Approximate values: calculated results with some random noise added.

Modelling Fd-3m lanthanum hafnate (110)/P21/m PbTi3O7(100) with approximate r²SCAN+rVV10 with HSE06 band edges, one finds that the CBO (La2Hf2O7 − PbTi3O7) is 1.20 eV.
With exchange and correlation described by approximate r²SCAN+rVV10 with HSE06 band edges, the CBO (AlInAs2 − MgSiAs2) for P-4m2 AlInAs2(100) [zincblende (110)]/I-42d magnesium silicon arsenide (101) is -0.19 eV.
At the approximate r²SCAN+rVV10 with HSE06 band edges level, the CBO (Mg2Si − InGaZnO4) for Fm-3m Mg2Si(111) on R3m InGaZnO4(11-20) is about 0.3 eV.
Going by approximate r²SCAN+rVV10 with HSE06 band edges, the CBO (CuAlO2 − AgInS2) for P63/mmc copper aluminum oxide (10-10)/I-42d silver indium sulfide (110) should be 1.7 eV.
Property: CBO (Se − Xe); system: P3121 selenium(10-10)/Fm-3m xenon(111); approximate r²SCAN+rVV10 with HSE06 band edges value: about -2.8 eV.
With the approximate r²SCAN+rVV10 with HSE06 band edges functional, the CBO (YSF − Zn3Mo2O9) for P63/mmc YSF(0001) on P21/m Zn3Mo2O9(001) works out to about 1.07 eV.
The approximate r²SCAN+rVV10 with HSE06 band edges functional places the CBO (CdS − Mg2Si) for P63mc CdS(10-10) on Fm-3m Mg2Si(110) at 0.5 eV.
Here the CBO (MgSiAs2 − CuFeO2) for I-42d magnesium silicon arsenide (101)/R-3m cuprous ferrite (01-12) is given by approximate r²SCAN+rVV10 with HSE06 band edges as 0.2 eV.
This section concerns P42/mnm GeO2(100) on P63/mmc WSe2(0001), whose CBO (GeO2 − WSe2) in approximate r²SCAN+rVV10 with HSE06 band edges is about -1.4 eV.
